1. GaRuSr (P4/nmm, #129): ML-r2SCAN spectral reflectance R(λ) at 550 nm 41.1 %
2. ScAu9Sb2 (P4/mmm): ML-r2SCAN atomization energy per atom with SOC 3.59 eV/atom
3. P4Sr5 (Cmce, #64): ML-r2SCAN+rVV10 band gap pressure coefficient -34 meV/GPa
4. C8LiSi6 (C2/m, #12): ML-r2SCANh estimated direct band gap 1.36 eV
5. Au6MgNi5 (Immm, #71): ML-r2SCAN spectral extent of optical hyperbolicity 0.000 eV
6. Au2La (Imma, #74): ML-r2SCAN spectral reflectance R(λ) at 550 nm 47.5 %
7. CuSe3SrTl (P2_1/m, #11): ML-r2SCAN elastic constant C44 19.3 GPa
8. AsFO4Pd (C2/m, #12): ML-r2SCAN transverse sound velocity 2.57 km/s
9. VIn2 (P6222): ML-r2SCAN elastic constant C12 45 GPa
10. P2_1/m MoTe2 (001)/P-4m2 InGaP2 (100) [zincblende (110)] stack: ML-r2SCAN+rVV10 with HSE06 band edges (remark: this method failed a lab check) hole Schottky barrier 0.63 eV
11. Co2Ti3N5 (P4/nmm): ML-r2SCAN unsigned degree of spin polarisation at EF 0.3 %
12. C2Sc (I4/mmm, #139): ML-r2SCAN θ_Debye 622 K
13. CuH2Ir3PdRh3 (Pm): ML-r2SCAN volume-normalised absorption cross-section of a small spherical particle in water over 700–1350 nm 2.34 μm²/μm³
14. Ba3Cu4Bi4 (Immm): ML-r2SCAN+rVV10 formation energy with SOC -0.49 eV/atom
15. zinc indium selenide (I-42m, #121): ML-r2SCAN+rVV10 and r2SCAN maximum energy harvesting figure of merit 0.57 GPa
16. Mg2NiCu5 (P4/mmm): ML-r2SCAN N(EF) 0.354 per eV per atom
17. elemental boron(0001) surface (P6_3/mmc, #194): ML-r2SCAN+rVV10 azimuthally averaged tensile surface stress 0.87 N/m
18. Ag2Bi2GeS3Se3 (Im-3, #204): ML-r2SCAN+rVV10 DOS effective mass m*_DOS (holes) 1.48 mₑ
19. La3As2O7F (P42/mnm): ML-r2SCAN shifted to the HSE06 gap refractive index at 589 nm 1.96
20. Ba3CCl3IrSr4 (Cmmm, #65): ML-r2SCAN elastic constant C66 11.4 GPa
21. Br6PbSbTl (P312, #149): ML-r2SCAN+rVV10 estimated direct gap Eg,dir with spin-orbit coupling included 2.08 eV
22. Fm-3m NaBr (100) on top of P-4m2 CdZnTe2 (100) [zincblende (110)]: ML-r2SCAN+rVV10 with HSE06 band edges conduction-band edge of NaBr above that of CdZnTe2 1.81 eV
23. CuSc5Si2 (Immm, #71): ML-r2SCAN Poisson coefficient 0.254
24. Al10Mn3 (P6_3/mmc, #194): ML-r2SCAN ρλ product along the best axis 30.7 ×10⁻¹⁶ Ω m²